ML-r2SCAN with HSE06 band edges predicts that substitutional nitrogen on the oxygen site in BaZrO₃ (#140) (remark: further charges may be stable) has a transition level above valence band (0/-1) of 1.87 eV.